Rough figures, taken from calculations and perturbed at random.

Estimated binding energy Eb for EF = Ev + Eg/2 (energy released on pairing) for C on O's site next to Sr on Hf's site in HfZrO4 (Pc, an ordered alloy) (remark: C_O–Sr_Hf(+4) may not be converged; the host may rearrange around C_O(+4)) (approximate HSE06): 1.46 eV.
Checked the approximate r2SCAN segregation energy E_seg from the Si0.75Ge0.25 interior for the Si0.75Ge0.25/Si(001) heterostructure with an interfacial Ge or Si atom replaced by N (incorporated dose: 1.69x10^14 at/cm2) (remark: another sort of site lies lower; the alloy is an ordered stand-in; a nearly equal site gives another shift) and got about 0.01 eV.
Q: What is the approximate HSE06 metastable transition level ε(0/1-) measured from the VBM for N on O's site next to a vacancy of Al in rhombohedral LaAlO3 (R-3c)? A: about 3.03 eV.
Estimated binding energy Eb for Si_Ga¹⁺ + F_i¹⁻ -> (Si_Ga–F_i)⁰ (energy released on pairing) for the complex formed by Si at the Ga position and a F interstitial in IGZO (P2/m, ordered mixed crystal) (remark: Si_Ga–F_i(0) can rearrange into a lower defect; Si_Ga–F_i can rearrange into a lower defect; F_i can rearrange into a lower defect) (approximate r2SCAN): 0.32 eV.
Using approximate HSE06, we find that the binding energy Eb for neutral defects (energy released on pairing) for the complex formed by Ga at the Zr position and Y at the Zr position in monoclinic zirconia (remark: the host may rearrange around Ga_Zr–Y_Zr(0)) is about 1.80 eV.
